YPd2Mo in #194; ML-r2SCAN; plasma frequency ω_p 3.83 eV
VRuIrPt in #47; ML-r2SCAN; plasma frequency ω_p 5.65 eV
Yb2Pd3Ga9 in C2/c; ML-r2SCAN; plasma frequency ω_p 2.92 eV
TiVP in #62; ML-r2SCAN; plasma frequency ω_p 2.92 eV
SrYSi3SnPd11 in #63; ML-r2SCAN; intraband plasma energy at the r2SCAN level 3.41 eV
NaFe4Sb12 in #10; ML-r2SCAN; plasma frequency ω_p 1.52 eV
Ni3SiP12 in #148; ML-r2SCAN; plasma frequency ω_p 2.30 eV
Ba5SrGe2Sb4Au2 in #6; ML-r2SCAN; plasma frequency ω_p 0.70 eV
CoAuSn2 in #164; ML-r2SCAN; plasma frequency ω_p 5.17 eV
HfGaC in #129; ML-r2SCAN; plasma frequency ω_p 5.18 eV
Cd2Sn3Bi5Sb in #38; ML-r²SCAN+rVV10; plasma frequency ω_p 4.13 eV
Mg4SnBi in #15; ML-r2SCAN; plasma frequency ω_p 3.79 eV